ML estimates for real and hypothetical materials

dilithium oxide (Li$_2$O) in No. 216 | ML-DFT-r2SCAN | vibrational free energy at 50 K 82.1 meV/atom
Mg$_3$Ru$_2$O$_7$ in No. 36 | ML-DFT-r2SCAN | vibrational free energy at 50 K 69.6 meV/atom
dicalcium germanate (Ca$_2$GeO$_4$) in No. 70 | ML-r2SCAN+rVV10 | vibrational free energy at 50 K 65.7 meV/atom
MnSc$_2$AsO$_8$ in No. 65 | ML-r2SCAN+U | vibrational free energy at 50 K 72.5 meV/atom